These calculated values have been blurred a little, so none is exact

We ran approximate HSE06 on a complex of Sr occupying one Hf site and one Al atom in place of a host Hf atom at nearest-neighbour separation in monoclinic HfO2 (remark: the host may rearrange around Al_Hf–Sr_Hf(+1); a lower state of Al_Hf–Sr_Hf(+1) may be missing; the host may rearrange around Al_Hf(+1); the host may rearrange around Sr_Hf(+2)) and found that its binding energy (positive if they attract) (Fermi level at the host's own trapped hole's level) is 0.58 eV.

We ran approximate HSE06 on substitutional B on the Si sublattice next to a Si vacancy in SiGe, ordered as zinc blende (the real alloy is random) (remark: B_Si–v_Si can rearrange into a lower defect) and found that its 0/-1 ionization level above the VBM is 0.08 eV.

When the 1NN complex of a single H interstitial with F occupying one O site in cubic Y2O3 (Ia-3) is calculated with approximate HSE06, the binding energy with the Fermi level at the conduction band's bottom is -0.4 eV.

When the interstitial In atom, q = +1 in SnO (P4/nmm) (tetragonal) is calculated with approximate HSE06, the migration enthalpy (within the (0 0 1) plane) is 0.64 eV.

We ran approximate r2SCAN on C on the Si site paired with a Si vacancy with charge -1 in silicon (unpaired electrons: 1) and found that its energy barrier for diffusion (excluding formation) (in all three dimensions) is 3 eV.

When a complex of beryllium substituting for gallium and substitutional carbon on the arsenic sublattice in CuAu-I ordered InGaAs2 (an ordered alloy) is calculated with approximate HSE06, the binding energy (positive if they attract) (Fermi level at mid-gap) is -0.3 eV.

When He atom at an interstitial site in hcp Ti is calculated with approximate r2SCAN, the migration barrier (in all three dimensions) is 0.41 eV.

When the Ge_Si-S_C pair in 4H-SiC is calculated with approximate HSE06, the binding energy (positive if they attract) (Ge_Si(0) + S_C(0) → Ge_Si–S_C(0)) is -0.05 eV.

When the Sn-on-Si substitution directly beside B substituting for Si in α-quartz SiO2 (P3221) is calculated with approximate HSE06 (remark: the host may rearrange around B_Si–Sn_Si(+1)), the ε(+1/0) above the valence band maximum is 0.26 eV.

When a Hf_Si substitution next to a vacancy on the nitrogen site in beta-Si3N4 (P63/m) is calculated with approximate HSE06, the position of the 0/-1 level above the VBM is 2.85 eV.

We ran approximate HSE06 on Sn at a site normally held by Ge paired with Al at a site normally held by Ge at nearest-neighbour distance in germanium and found that its energy released by the reaction Al_Ge(-1) + Sn_Ge(0) → Al_Ge–Sn_Ge(-1) is -0.96 eV.

We ran approximate HSE06 on a complex of a vacant Mg site and the Na-on-Mg substitution at nearest-neighbour separation in periclase (MgO) and found that its transition level above valence band (-1/-2) is 1.17 eV.

We ran approximate HSE06 on the C_O substitutional defect and the Mo-on-In substitution side by side in bixbyite In2O3 (remark: a level of C_O–Mo_In may be missing; at or just beyond a band edge in HSE06) and found that its position of the +1/0 level above the VBM is 2.53 eV.

When Nb on Zr's site next to interstitial F in monoclinic ZrO2 is calculated with approximate HSE06 (remark: Nb_Zr–F_i can rearrange into a lower defect), the ε(-1/-2) above the valence band maximum is 4.1 eV.

When S atom at an interstitial site with charge -2 in AlN (wurtzite) is calculated with approximate HSE06 (remark: r2SCAN's barrier changed by +0.35 eV from the smaller supercell to the larger, so it may not be converged in the cell's size), the activation energy for migration (within the (0 0 1) plane) is 1.06 eV.

We ran approximate HSE06 on the Mg_C-V_C complex in C (Fd-3m) and found that its binding energy (positive if they attract) (Mg_C(-1) + v_C(-1) → Mg_C–v_C(-2)) is 7.47 eV.

We ran approximate HSE06 on the Ca_La-Mg_Al pair in rhombohedral LaAlO3 (R-3c) and found that its binding energy for all-neutral constituents is 0.81 eV.

When the C_O-Y_Al complex in sapphire (Al2O3) is calculated with approximate HSE06 (remark: C_O–Y_Al(+6) may not be converged; the host may rearrange around C_O–Y_Al(+6); C_O(+6) may not be converged), the binding energy at E_F = the valence band's top is 0.29 eV.

We ran approximate HSE06 on interstitially diffusing As in charge state +3 in HfSiO4 (I41/amd) (zircon-type) and found that its migration barrier (in all three dimensions) is 1.48 eV.

When Mg_i in charge state +2 in WS2 (bulk 2H) is calculated with approximate HSE06, the migration enthalpy (within the (0 0 1) plane) is 1.09 eV.

We ran approximate HSE06 on interstitially diffusing Ru, q = +1 in garnet Y3Al5O12 (unpaired electrons: 1) and found that its diffusion barrier (along [1 1 1]) is 1.26 eV.

We ran approximate HSE06 on the -2 state of the Cd_Zn–V_Zn complex in ZnSe (F-43m) (zinc-blende) and found that its long-range migration barrier (in all three dimensions) is 1.58 eV.

When vanadium diffusing interstitially in AlAs (No. 216) (zinc-blende, doubly positive, unpaired electrons: 3) is calculated with approximate HSE, the E_m (3D) is 2.13 eV.

We ran approximate r2SCAN on Al in interstitial configuration in charge state +3 in rhombohedral LiTaO3 and found that its diffusion barrier (within the (0 0 1) plane) is 2.33 eV.